compound & space group & system & functional & remark & formation energy with Fermi level at valence band top (charge +2) [eV] \\
\hline
BaSiN$_2$ & Cmce & Gd-for-Ba substitution (Gd$_\text{Ba}$), defect formation energy minimized over growth conditions & ML-r2SCAN with HSE06 band edges & further charges may be stable & -1.4 \\
Ti$_3$Mg$_2$O$_8$ & P6$_3$mc & interstitial O (O$_\text{i}$), defect formation energy minimized over growth conditions & ML-r2SCAN with HSE06 band edges & further charges may be stable & 0.0 \\
MgSrSF & P4/nmm & Sr on the Mg site (Sr$_\text{Mg}$), defect formation energy minimized over growth conditions & ML-r2SCAN with HSE06 band edges & further charges may be stable & 1.9 \\
YBO$_3$ & P6$_3$ & interstitial Y (Y$_\text{i}$), defect formation energy minimized over growth conditions & ML-r2SCAN with HSE06 band edges & further charges may be stable & -1.8 \\
Hf$_2$N$_2$S & P6$_3$/mmc & C-for-N substitution (C$_\text{N}$), defect formation energy minimized over growth conditions & ML-r2SCAN with HSE06 band edges & further charges may be stable & 1.6 \\
Al$_2$ZnS$_4$ & I$\bar{4}$ & interstitial Al (Al$_\text{i}$), defect formation energy minimized over growth conditions & ML-r2SCAN with HSE06 band edges & further charges may be stable & -1.6 \\
Ta$_2$O$_5$ & C2/c & C-for-O substitution (C$_\text{O}$), defect formation energy minimized over growth conditions & ML-r2SCAN with HSE06 band edges & further charges may be stable & -1.9 \\
Ga$_2$ZnSiN$_4$ & I$\bar{4}$2m & N-site vacancy (V$_\text{N}$), defect formation energy minimized over growth conditions & ML-r2SCAN with HSE06 band edges & further charges may be stable & -0.3 \\
Ca3Al2P4 & C2/c & Co on Al's site, in the growth that favours it most & ML-r2SCAN with HSE06 band edges & further charges may be stable & 1.4 \\
C16H14O10 & P-1 & interstitial O, in the growth that favours it most & ML-r2SCAN with HSE06 band edges & further charges may be stable & 0.8 \\
Hg$_3$InAs$_6$N & F$\bar{4}$3m & interstitial N (N$_\text{i}$), defect formation energy minimized over growth conditions & ML-r2SCAN+rVV10 with HSE06 band edges & further charges may be stable & 2.9 \\
V$_2$Ca$_2$O$_7$ & C2/c & vanadium on the Ca site, defect formation energy minimized over growth conditions & ML-r2SCAN with HSE06 band edges & further charges may be stable & -4.7 \\
MgGe$_3$S$_4$ & P$\bar{4}$3m & S on the Mg site (S$_\text{Mg}$), defect formation energy minimized over growth conditions & ML-r2SCAN with HSE06 band edges & further charges may be stable & 1.7 \\
Cd$_2$SeTe & P3m1 & Mn-for-Cd substitution (Mn$_\text{Cd}$), defect formation energy minimized over growth conditions & ML-r2SCAN with HSE06 band edges & further charges may be stable & 0.8 \\
Hg$_2$SbAsSe$_2$S$_3$ & Pnma & As on the Sb site (As$_\text{Sb}$), defect formation energy minimized over growth conditions & ML-r2SCAN+rVV10 with HSE06 band edges & further charges may be stable & -0.1 \\
Te$_3$SeO$_8$ & P$\bar{1}$ & Mg-for-O substitution (Mg$_\text{O}$), defect formation energy minimized over growth conditions & ML-r2SCAN+rVV10 with HSE06 band edges & further charges may be stable & -0.7 \\